Surrogate-model predictions

Compound, Symmetry, System, Method, Migration barrier [eV]
SiC, P63mc, "Bi migration by the interstitial mechanism, 4H, charge +2", estimated HSE06 hybrid DFT, 2.63